Estimates for ideal, clean interfaces

a film of tetragonal BaNb$_4$O$_6$(001) on cubic LaN(100) was studied in ML-predicted r2SCAN+rVV10 (remark: this method failed a lab check: work of separation), where its interfacial work of separation equals 1.62 J/m². Within ML-predicted r2SCAN+rVV10, Al$_3$Sc(111) on ThO$_2$(111) (remark: this method failed a lab check: a work of adhesion's change between two substrates) is found to have an interfacial work of separation of 0.89 J/m². Within ML-predicted r2SCAN+rVV10, C2/m Nb2Se(100) on Pnma Fe3C(010) is found to have an interfacial work of separation of 2.89 J/m². Within ML-predicted r2SCAN+rVV10, a film of cubic SrHg(100) on tetragonal Ba$_4$Sb$_2$O(001) (remark: this method failed a lab check: work of separation) is found to have an interfacial work of separation of 0.71 J/m². a film of orthorhombic PtSi(011) on rock-salt TbAs(100) was studied in ML-predicted r2SCAN+rVV10, where its interfacial work of separation equals 1.47 J/m². Within ML-predicted r2SCAN+rVV10, a film of trigonal BaMg$_2$As$_2$(0001) on tetragonal LaCuOS(101) is found to have an interfacial work of separation of 1.26 J/m². a film of monoclinic Ni$_5$Ge$_3$(100) on tetragonal FeF$_2$(001) was studied in ML-predicted r2SCAN+rVV10 (remark: this method failed a lab check: work of separation), where its interfacial work of separation equals 1.37 J/m². Within ML-predicted r2SCAN+rVV10, P63/mmc V2GaC(0001) on Fm-3m MgO(100) (remark: this method failed a lab check: work of separation) is found to have an interfacial work of separation of 0.91 J/m². a film of cubic CoSi(100) on A15 Nb$_3$Te(110) was studied in ML-predicted r2SCAN+rVV10, where its interfacial work of separation equals 4.64 J/m². Within ML-predicted r2SCAN+rVV10, Pnnm In4Se3(010) on R-3m RbLaS2(10-14) is found to have an interfacial work of separation of 0.26 J/m². Within ML-predicted r2SCAN+rVV10, a film of hexagonal Na$_3$Sb(0001) on trigonal MgCl$_2$(0001) is found to have an interfacial work of separation of 0.23 J/m². Within ML-predicted r2SCAN+rVV10, a film of orthorhombic W$_2$C(101) on fcc Rh(111) is found to have an interfacial work of separation of 4.91 J/m². a film of bcc Mo(110) on fcc Ni(100) was studied in ML-predicted r2SCAN+rVV10, where its interfacial work of separation equals 5.11 J/m². Within ML-predicted r2SCAN+rVV10, F-43m AgI(110) on I4/mmm Na3PaF8(110) is found to have an interfacial work of separation of 0.16 J/m². Within ML-predicted r2SCAN+rVV10, a film of tetragonal Pd$_4$Se(110) on cubic BaO(100) (remark: this method failed a lab check: work of separation) is found to have an interfacial work of separation of 1.31 J/m². Within ML-predicted r2SCAN+rVV10, a film of cubic SrS(100) on orthorhombic BaMgF$_4$(010) is found to have an interfacial work of separation of 0.73 J/m². Within ML-predicted r2SCAN+rVV10, a film of tetragonal ZrAl$_3$(001) on cubic LaPd$_3$(110) is found to have an interfacial work of separation of 3.82 J/m². Within ML-predicted r2SCAN+rVV10, a film of fcc Rh(100) on orthorhombic Bi$_2$GeO$_5$(110) (remark: this method failed a lab check: work of separation) is found to have an interfacial work of separation of 1.67 J/m². a film of orthorhombic In$_4$Se$_3$(010) on zinc-blende BeTe(100) was studied in ML-predicted r2SCAN+rVV10, where its interfacial work of separation equals 0.4 J/m². Al(111) on Y$_2$SiO$_5$(−111) was studied in ML-predicted r2SCAN+rVV10 (remark: this method failed a lab check: a work of adhesion's change between two substrates), where its interfacial work of separation equals 1.15 J/m². a film of hexagonal Cr$_2$AlC(10-10) on cubic BaSnO$_3$(110) was studied in ML-predicted r2SCAN+rVV10 (remark: this method failed a lab check: work of separation), where its interfacial work of separation equals 1.88 J/m². a film of bcc Ta(110) on orthorhombic Sr$_2$Sn(100) was studied in ML-predicted r2SCAN+rVV10 (remark: this method failed a lab check: work of separation), where its interfacial work of separation equals 1.49 J/m². Within ML-predicted r2SCAN+rVV10, a film of rhombohedral KLaTe$_2$(10-11) on tetragonal La$_2$O$_2$Te(103) is found to have an interfacial work of separation of 0.69 J/m². Within ML-predicted r2SCAN+rVV10, a film of orthorhombic Ru$_2$Si(100) on hexagonal Ta$_2$AlC(0001) is found to have an interfacial work of separation of 5.89 J/m².